Ge4LiS4Se4(210) slab (F-43m)
functional: ML-r2SCAN meta-GGA
vacuum work function: 5.17 eV

film of 4H SiC(0001)B on LiO(0001)
functional: ML-r2SCAN+rVV10 with HSE06 band edges
band offset VBM(film) − VBM(substrate): 0.46 eV

Co2Pd3Pt3(001) slab (I4/mmm)
functional: ML-RPBE
E_ads of CO (RPBE): -1.16 eV

Al0.1875Ga0.8125As0.4375P0.5625/ZnS0.3125Se0.6875 on AlP(110)
functional: ML-HSE06 with spin–orbit coupling
remark: this method failed a lab check
band offset VBM(first layer) − VBM(second layer): 0.74 eV

Fe2HO5P (Pnma)
functional: ML-r2SCAN meta-GGA
effective mass of electrons: 17.1 m0

Ca6Sn6Te6SeS3O2 (P-1)
functional: ML-HSE06 hybrid DFT
predicted bandgap energy: 0.92 eV

Al2SeSi (I-42d)
functional: ML-r2SCAN meta-GGA
r2SCAN electronic dielectric constant: 8.9

TiN(001) on a PtCoO2(11−20) substrate
functional: ML-r2SCAN+rVV10
remark: this method failed a lab check
work of separation W_sep: 2.42 J/m^2

film of ZrMo2O8(001) on ZrOS(100)
functional: ML-r2SCAN+rVV10 with HSE06 band edges
band offset VBM(film) − VBM(substrate): -2.27 eV

B10H20Br3N3Cl2 (P21/c)
functional: ML-r2SCAN+rVV10
effective mass of electrons: 4.7 m0

EuPt2Sb2(11-21) slab (P-31m)
functional: ML-r2SCAN meta-GGA
vacuum work function: 4.10 eV

AgMg(110) on a BaWO4(101) substrate
functional: ML-r2SCAN+rVV10
remark: this method failed a lab check
work of separation W_sep: 0.54 J/m^2

Ag8InGa4 (C2/m)
functional: ML-r2SCAN meta-GGA
shear modulus G: 21.1 GPa

Al6Co11Si2Sn (P6mm)
functional: ML-r2SCAN meta-GGA
shear modulus G: 104 GPa

amorphous Ga77Si23 oxide
functional: ML-r2SCAN+rVV10
remark: a learned potential made the glass
Young's modulus: 95 GPa

amorphous Si67Al30C3 oxynitride with 50% N
functional: ML-r2SCAN meta-GGA
remark: a learned potential made the glass
dielectric constant κ (static): 7.5

Al3CuNi2 (P4/mmm)
functional: ML-r2SCAN meta-GGA
formation enthalpy: -0.53 eV/atom

Ba2Cu6PdPt (R-3m)
functional: ML-r2SCAN meta-GGA
formation enthalpy: -0.20 eV/atom

AuIn2/AlN(000-1) metal-semiconductor junction
functional: ML-r2SCAN with HSE06 band edges
remark: this method failed a lab check
E_c − E_F at the interface: 3.39 eV

ordered Mg0.25Zn0.75Se (P-43m)
functional: ML-DD-RSH-CAM with spin-orbit coupling
predicted bandgap energy: 3.16 eV

TiNi2Ga/c-BN(110) metal-semiconductor junction
functional: ML-r2SCAN with HSE06 band edges
remark: this method failed a lab check
E_c − E_F at the interface: 2.98 eV

NS4Sc5 (I4/mmm)
functional: ML-DFT (PBEsol)
B_0: 120 GPa

TlCr2Ti3(PO4)6 (P1)
functional: ML-r2SCAN+U
effective mass of electrons: 28 m0

As3Cs6Ge2Rb6Sb(110) slab (C2/c)
functional: ML-r2SCAN+rVV10
ionization potential: 1.69 eV